Surrogate-model predictions

Formula	Space group	Case	Functional	Remark	Result
monoclinic ZrHfO₄	Pc, No. 7	defect pair of Zr-site Sc and a native O interstitial (Sc_Zr–Oᵢ), ordered alloy	ML-predicted HSE06	-	pairing energy (isolated defects minus complex) for Sc_Zr⁻ + Oᵢ²⁻ → (Sc_Zr-Oᵢ)³⁻ -0.04 eV
α-Al₂O₃	-	defect pair of Al-site Li and Al-site Sc (Li_Al–Sc_Al)	ML-HSE06	shallow levels aren't counted	E_CBM - E(+/0) 7.38 eV
4H-SiC	P63mc	Mg on Si's site next to Sn on Si's site	estimated HSE06	-	pairing energy (isolated defects minus complex) for neutral defects 0.01 eV
baddeleyite-type HfO₂	-	defect pair of Hf-site Ti and Hf-site W (Ti_Hf–W_Hf)	ML-HSE06	shallow levels aren't counted	E(-/2-) - E_VBM 5.08 eV